Surrogate-model predictions

Tm(0001) on top of Ni3Ge(111) by estimated r2SCAN+rVV10 → ideal work of separation (W_sep) 3.76 J m⁻²
Rb2Se(111) on top of MgO2H2(0001) by estimated r2SCAN+rVV10 → ideal work of separation (W_sep) 0.32 J m⁻²
VTc(110) on top of NdZn(100) by estimated r2SCAN+rVV10 → ideal work of separation (W_sep) 3.39 J m⁻²
Ti5Al2C3(0001) on top of NbGa3(001) by estimated r2SCAN+rVV10 → ideal work of separation (W_sep) 4.14 J m⁻²